Formula & Symmetry & Functional & Remark & Predicted rate of change of the minimum vertical gap with the natural logarithm of volume [eV] \\
\hline
Hf$_{3}$TiO$_{8}$ & No. 215 & ML-r2SCAN & - & -2.61 \\
Ba$_{2}$Cu$_{2}$CoO$_{2}$S$_{2}$ & No. 139 & ML-r2SCAN & - & -2.78 \\
Ca$_{2}$NiTeO$_{6}$ & No. 225 & ML-r2SCAN & - & -6.70 \\
BaSrCdP$_{2}$ & No. 36 & ML-r²SCAN+rVV10 & - & 0.14 \\
C$_{7}$K$_{5}$Se$_{2}$Cl & No. 4 & ML-r²SCAN+rVV10 & - & 0.07 \\
orthorhombic metaboric acid (H$_{3}$B$_{3}$O$_{6}$) & - & ML-r²SCAN+rVV10 & - & -2.69 \\
Sr3HoLu2RuAu2O9 & C2/c & ML-r2SCAN & 4f levels left out & 0.76 \\
NaTa$_{4}$Cu$_{6}$O$_{19}$ & No. 6 & ML-r2SCAN & - & 0.10 \\